Rough figures, taken from calculations and perturbed at random

| compound | space group | case | method | complex binding energy, S_O(0) + Si_Ga(+1) → S_O–Si_Ga(+1) [eV] |
|---|---|---|---|---|
| beta-Ga2O3 | C2/m | complex of substitutional sulfur on the oxygen sublattice and silicon in place of one gallium atom | approximate HSE06 | -0.63 |